Estimated by a model fitted to DFT

According to estimated HSE06, one Re atom in place of a host Zn atom and one Sb atom in place of a host Zn atom on neighbouring sites in InGaZnO4 (space group P2/m) (an ordered alloy) has a binding energy for Re_Zn(+1) + Sb_Zn(+1) → Re_Zn–Sb_Zn(+2) of -0.06 eV. According to ML-estimated HSE06, the Hf_Al substitutional defect as a nearest neighbour of one C atom in place of a host O atom in rhombohedral LaAlO3 has a reaction energy gain for C_O(-2) + Hf_Al(+1) → C_O–Hf_Al(-1) of 0.69 eV. At the estimated HSE06 level, gallium on the nitrogen site next to a silicon vacancy in β-Si3N4 shows a binding energy (positive if they attract) (Ga_N(+1) + v_Si(-2) → Ga_N–v_Si(-1)) of 6.44 eV. At the surrogate HSE06 level, the Ga_N substitutional defect and Ge substituting for Al side by side in wurtzite AlN (space group P63mc) shows a binding energy (positive if they attract) (Fermi level at the valence band's top) of -1.47 eV. According to estimated HSE06, the nearest-neighbour pair of B at a site normally held by C and Pt substituting for Si in 4H-SiC (space group P63mc) has a binding energy evaluated at the conduction band's bottom of -0.82 eV. According to ML-HSE06, a single O vacancy adjacent to an extra Al atom between lattice sites in α-Al2O3 has a binding energy of the 0 complex of 3.89 eV. According to ML-estimated HSE06, the Hf_Zr-Na_Zr complex in HfZrO4 (space group Pc) (an ordered alloy) has a neutral binding energy of 0.11 eV. At the ML-predicted HSE06 level, the Ge_i defect and one Li atom in an interstitial position on neighbouring sites in rutile GeO2 shows an energy lowering upon pairing, Ge_i(0) + Li_i(+1) → Ge_i–Li_i(+1) of 0.75 eV. At the ML-HSE06 level, Nb on the Sr sublattice next to substitutional W on the Sr site in tetragonal SrTiO3 (space group I4/mcm) shows a binding energy (attraction positive) for Nb_Sr(+1) + W_Sr(-1) → Nb_Sr–W_Sr(0) of 0.53 eV. At the ML-predicted HSE06 level, substitutional Be on the In site in the first coordination shell of the Be-on-In substitution in bixbyite In2O3 (space group Ia-3) shows a pair binding energy at total charge +2 of 1.02 eV. According to ML-predicted HSE06, the nearest-neighbour configuration of an extra Cu atom between lattice sites and interstitial K in α-quartz SiO2 (space group P3221) has a binding energy (positive if they attract) (Cu_i(-1) + K_i(-1) → Cu_i–K_i(-2)) of 0.01 eV. At the ML-HSE06 level, Mo at a site normally held by Hf adjacent to Al occupying one Hf site in HfO2 (space group Pca21) shows a binding energy (attraction positive) for Al_Hf(-1) + Mo_Hf(0) → Al_Hf–Mo_Hf(-1) of 0.09 eV. According to ML-estimated HSE06, Al substituting for Hf directly beside the F-on-O substitution in hafnon, HfSiO4 has a binding energy of the -2 complex of -0.16 eV. At the ML-predicted HSE06 level, I replacing a Ge atom paired with substitutional P on the Ge sublattice in germanium shows a binding energy (positive if they attract) (between neutral defects) of 0.92 eV. According to estimated HSE06, a complex of F on the Se site and a H interstitial in 2H-WSe2 (space group P63/mmc) has a binding energy of the pair in charge state +1 of 0.36 eV. According to ML-predicted HSE06, the Ca_C-Li_i complex in C (space group Fd-3m) has an energy lowering upon pairing, Ca_C(+1) + Li_i(+1) → Ca_C–Li_i(+2) of 1.58 eV.